The (001) surface of Th2Ni5B4 (C2/m) was studied in ML-RPBE, where its DFT-RPBE adsorption energy E_ads of H equals -0.69 eV.
Within ML-RPBE, Ca5P6Pd6(001) (Pmma, orthorhombic) is found to have a DFT-RPBE adsorption energy E_ads of H of -0.16 eV.
Pt3Sn(111) (Pm-3m, cubic) was studied in an ML model of the study of adsorption in HSE06 (starting from r2SCAN's structures), where its H adsorption energy (HSE06) equals -0.81 eV.
The (11-20) surface of Al2Se3Ga (P-3m1) was studied in ML-r²SCAN, where its Ead of H using r²SCAN equals 0.02 eV.
CuKSb4(101) (Pnma, orthorhombic) was studied in ML-RPBE, where its DFT-RPBE adsorption energy E_ads of N equals 1.47 eV.
The (0001) surface of Mg4Cu2SbSi (P-6m2) was studied in ML-RPBE, where its DFT-RPBE adsorption energy E_ads of H equals -0.11 eV.
The (010) surface of PtFe3 (Cmcm) was studied in ML-RPBE, where its *CO adsorption energy ΔE from RPBE equals -1.19 eV.
The (112) surface of SrCrS4 (Cmcm) was studied in ML-r²SCAN, where its ΔE_ads(H2O) at the r²SCAN level equals -0.72 eV.
Cd3CuNiTi15(001) (P21, monoclinic) was studied in an ML model of the study of adsorption in HSE06 (starting from r2SCAN+rVV10's structures), where its H adsorption energy (HSE06) equals -1.23 eV.
Au5CuSc6(100) (Cmmm, orthorhombic) was studied in ML-RPBE, where its DFT-RPBE adsorption energy E_ads of C equals 1.90 eV.
Li2Ru13(2-10) (P-1, triclinic) was studied in ML-RPBE, where its DFT-RPBE adsorption energy E_ads of O equals -0.68 eV.
Within ML-RPBE, the (001) surface of HfTiB2 (Amm2) is found to have a DFT-RPBE adsorption energy E_ads of H of -0.86 eV.